Estimated by a model fitted to DFT

We ran ML-predicted r²SCAN+rVV10 on a β-MoTe2(001)/tetragonal Sn(110) junction and found that its interface separation energy is 0.5 J m-2.